- monoclinic BaSi₇N₁₀ (space group Pc): ML-r2SCAN+rVV10 cohesive energy 6.1 eV/atom
- Ca2Al5CuSn (space group R-3m): ML-DFT (r2SCAN) cohesive energy 3.5 eV/atom
- Cs2GaAlSe4 (space group C2): ML-r2SCAN+rVV10 cohesive energy 3.6 eV/atom
- CaCdPoS (space group Pmmm): ML-r2SCAN+rVV10 cohesive energy 3.4 eV/atom
- orthorhombic Pd₄ZnAs (space group Pnma): ML-DFT (r2SCAN) cohesive energy 3.9 eV/atom
- hexagonal Cs₄TlZn₃F₁₂ (space group P6₃mc): ML-DFT (r2SCAN) cohesive energy 3.7 eV/atom
- trigonal Li₃NdI₆ (space group P31m): ML-DFT (r2SCAN) cohesive energy 3.1 eV/atom
- tetragonal Rh₁₂Ir₃Ni (space group P4/mmm): ML-DFT (r2SCAN) cohesive energy 5.7 eV/atom
- orthorhombic Sc₅Pd₄Ga₆ (space group Immm): ML-r2SCAN+rVV10 cohesive energy 4.6 eV/atom
- monoclinic CaSb₂F₈ (space group C2): ML-r2SCAN+rVV10 cohesive energy 4.3 eV/atom
- orthorhombic DyHf₄N₆ (space group Cmcm): ML-DFT (r2SCAN) cohesive energy 7.3 eV/atom
- monoclinic Ba₂Be₂ThO₆ (space group C2/c): ML-DFT (r2SCAN) cohesive energy 6.4 eV/atom
- monoclinic CuAl₂Se₄ (space group Cm): ML-DFT (r2SCAN) cohesive energy 3.7 eV/atom
- rhombohedral Tl₄Mn₃Te₈ (space group R-3m): ML-r2SCAN+rVV10 cohesive energy 3.0 eV/atom
- monoclinic Hf₉SbMo₆O₃₃ (space group P2₁): ML-DFT (r2SCAN) cohesive energy 6.8 eV/atom
- monoclinic Hf₈Zr₆Ti₂NiAu₅ (space group P2/m): ML-DFT (r2SCAN) cohesive energy 5.7 eV/atom